Machine-learning estimates, not calculations

- rutile GeO2, extra, interstitial H atom paired with a H atom at an interstitial site: surrogate HSE06 binding energy of the pair in charge state 0 0.23 eV
- zinc-blende InP in F-43m, Ni_In-O_P complex: ML-predicted HSE06 E_B (neutral) 1.65 eV
- wurtzite GaN, vacancy left by a missing Ga atom next to Y on the Ga sublattice: ML-HSE06 binding energy, neutral complex from neutral partners 0.57 eV
- germanium, O_Ge-N_i complex: estimated HSE06 binding energy associated with O_Ge(+1) + N_i(0) → O_Ge–N_i(+1) 2 eV
- zinc-blende GaSb in F-43m, Fe_Ga-Cl_i complex: surrogate HSE06 binding energy (attraction positive) for Fe_Ga(-1) + Cl_i(+1) → Fe_Ga–Cl_i(0) 0.51 eV
- In0.5Ga0.5As, with In and Ga in alternate (001) planes (the real alloy is mostly random), Ti substituting for Ga immediately neighbouring Be on the Ga sublattice: ML-HSE06 equilibrium binding energy at the conduction band's bottom 0.26 eV
- Hf0.5Zr0.5O2 in hafnia's polar orthorhombic form, with Hf and Zr in alternate (001) planes, Li_Zr-Zr_i pair: estimated HSE06 complex binding energy for total charge -3 0.91 eV
- tungstenite (WS2) in P63/mmc, Hf on W's site next to interstitial Cu: ML-estimated HSE06 binding energy for all-neutral constituents 1.88 eV
- silicon, C_i-Cu_i complex: surrogate HSE06 binding energy at E_F = the conduction band's bottom 1.61 eV
- HfO2 in Pca21, Re on Hf's site next to Zr on Hf's site: ML-predicted HSE06 equilibrium binding energy at the conduction band's bottom -0.37 eV
- beta-Si3N4 in P63/m, Ti on the Si site beside substitutional Te on the N sublattice: ML-HSE06 binding energy for Te_N(+1) + Ti_Si(0) → Te_N–Ti_Si(+1) 0.53 eV
- baddeleyite (ZrO2), complex of a La_Zr substitution and Lu in place of one Zr atom: ML-HSE06 binding energy associated with La_Zr(+1) + Lu_Zr(0) → La_Zr–Lu_Zr(+1) 1.13 eV
- 4H-SiC, Cl_Si-O_C complex: estimated HSE06 pair binding energy at total charge +1 3.3 eV
- diamond, nearest-neighbour pair of substitutional Sn on the C site and the Cl-on-C substitution: estimated HSE06 neutral-state association energy 1.47 eV
- zircon-type HfSiO4, extra, interstitial Mn atom beside substitutional Ge on the Si sublattice: ML-predicted HSE06 energy lowering upon pairing, Ge_Si(-2) + Mn_i(-1) → Ge_Si–Mn_i(-3) -0.09 eV
- α-Al2O3, vacancy of O next to interstitial Na: ML-HSE06 binding energy for E_F pinned at the conduction band's bottom 2.24 eV